Predictions of a model fitted to DFT for materials that may not exist.

[ML-r2SCAN meta-GGA] Cu5Si in Amm2: bulk elastic modulus = 162 GPa